Estimated by a model fitted to DFT

compound, space group, system, theory, remark, result
4H-SiC, P63mc, Al on Si's site next to N on Si's site, ML-predicted HSE06, shallow levels aren't counted, thermodynamic 0/-1 level above the valence band 2.4 eV
monoclinic HfO2, -, K at a Hf site next to Mg on the Hf site, ML-predicted HSE06, shallow levels aren't counted, thermodynamic -4/-5 level above the valence band 2.79 eV